Estimates, from a fitted model

Columns: ML-estimated a-axis length [ångströms]; ML-estimated Debye temperature Θ_D [kelvin]; ML-estimated bulk modulus [GPa]; ML-estimated thermal conductivity [W/m·K]
O12Pr2S3 [No. 167]: 8.7, 343, 52, 1.97
niobium silver telluride (NbAg3Te4) [No. 215]: 6.8, 143, 20.5, 1.15
TeBSb3O9 [No. 173]: 9.1, 296, 46.9, 1.76
lutetium titanium nitride (Lu2Ti3N6) [No. 167]: 5.99, 508, 204, 5.3
InSiAgBiTe5Ru [No. 225]: 9.1, 164, 42.0, 0.61
P3Pb5ClO9 [No. 176]: 10.0, 221, 39.5, 1.07
Ca-Tb-Bi compound Ca3.87Tb0.13Bi3 [No. 220]: 10.5, 179, 41.5, 0.75
Hf9N1.28S2.72 [No. 221]: 5.48, 279, 154, 10.3